Surrogate-model predictions

molybdenite (MoS2) (P63/mmc), Ta_Mo-F_i complex / ML-predicted HSE06 (remark: shallow levels aren't counted) / transition level above valence band (-1/-2) 0.36 eV
4H-SiC, Sb replacing a C atom paired with a F interstitial / ML-estimated HSE06 (remark: shallow levels aren't counted) / (+1/0) level measured from the valence band maximum 0.63 eV
monoclinic ZrO2, complex of La in place of one Zr atom and interstitial Na / surrogate HSE06 (remark: shallow levels aren't counted) / E(+1/0) − E_VBM 0.6 eV
HfO2 (Pca21), single Al atom replacing Hf adjacent to the O_i defect / ML-predicted HSE06 (remark: shallow levels aren't counted) / -1/-3 level relative to the VBM 2.59 eV